Approximate values from a learned model for real and hypothetical materials (not simulated directly):

ML-r²SCAN run on BaF10Zr2 (Cmc2_1), paired Ba-on-Zr and Zr-on-Ba antisites, charge: 0 finished: site-exchange energy for two neighboring atoms = 2.87 eV
ML-r²SCAN run on Ca3F3Se (R-3), paired F-on-Se and Se-on-F antisites, charge: 0 finished: site-exchange energy for two neighboring atoms = 1.95 eV
ML-r²SCAN run on Al2Li2O9Ta2 (P-3c1), paired Li-on-Ta and Ta-on-Li antisites, charge: 0 finished: site-exchange energy for two neighboring atoms = 2.37 eV
ML-r²SCAN run on B2Ir5Mg2Ti (P4/mbm), paired Mg-on-Ti and Ti-on-Mg antisites, charge: 0 finished: site-exchange energy for two neighboring atoms = 0.30 eV
ML-r2SCAN+rVV10 run on gallium monosulfide (P6_3/mmc), paired Ga-on-S and S-on-Ga antisites, charge: 0 finished: site-exchange energy for two neighboring atoms = 4.88 eV
ML-r²SCAN run on NiPd2V2 (I4/mmm), paired Pd-on-V and V-on-Pd antisites, charge: 0 finished: site-exchange energy for two neighboring atoms = 0.76 eV
ML-r²SCAN run on As2Pd2Sr (P4/mmm), paired As-on-Pd and Pd-on-As antisites, charge: 0 finished: site-exchange energy for two neighboring atoms = 1.34 eV
ML-r²SCAN run on CrGa6O12 (R-3), paired Cr-on-Ga and Ga-on-Cr antisites, charge: 0 finished: site-exchange energy for two neighboring atoms = 0.54 eV
ML-r²SCAN run on AlC2Nb3 (P6_3/mmc), paired C-on-Nb and Nb-on-C antisites, charge: 0 finished: site-exchange energy for two neighboring atoms = 10.66 eV
ML-r²SCAN run on Lu2HfSiO7 (P1), Lu and Si on each other's sites, charge: 0 finished: site-exchange energy for two neighboring atoms = 3.39 eV
ML-r²SCAN run on N3TiW (Cmcm), paired Ti-on-W and W-on-Ti antisites, charge: 0 finished: site-exchange energy for two neighboring atoms = 0.16 eV
ML-r²SCAN run on La2Ti2O7 (Fd-3m), Ti and La on each other's sites, charge: 0 finished: site-exchange energy for two neighboring atoms = 2.65 eV